Q: What does ML-r²SCAN give for Zr8Zn3SeSO3 (space group P3m1)?
A: The plasma energy ħω_p is 2.38 eV.

Task: estimate the ML-r²SCAN result for amorphous SiO2 with a Co3Ba overlayer (remark: a learned potential made the glass).
Answer: unrelaxed work of separation 1.76 J/m^2

Q: What does ML-r²SCAN give for CsRbCa4Hg4P6 (space group Cm) (at 300 K)?
A: The phonon thermal conductivity of the isotopically pure crystal is 0.83 W/m-K.

Q: What does an ML model of the study of a defect (r2SCAN, against HSE06's band edges) give for an interstitial C atom (C_i) in AgCu2TaTe4 (space group P-42m) (remark: further charges may be stable)?
A: The defect formation energy (DFE) with EF at the center of the band gap, under defect-favoring growth conditions is 3.91 eV.

Task: estimate the ML-HSE06 result for BaGeP2 (space group C2/c).
Answer: predicted bandgap 1.38 eV

Q: What does ML-r2SCAN with HSE06 band edges give for Zr on Ge's site in BaGeO3 (space group R3m) (remark: further charges may be stable)?
A: The (+1/0) thermodynamic transition level above the valence band edge is 0.44 eV.

Task: estimate the ML-HSE06 with spin-orbit coupling result for In3SbTe4Br2 (space group P-3m1).
Answer: predicted bandgap 0.73 eV

Q: What does ML-r²SCAN give for a (101) slab of LiPd4Os5 (space group C2/m)?
A: The surface energy per unit area is 1.97 J/m^2.